Machine-learning estimates, not calculations

With estimated r2SCAN, we obtain for vacancy-mediated N diffusion in SiC [F-43m] (3C, on C's site, paired with a vacancy of C, charge -1) a migration barrier of 3.9 eV.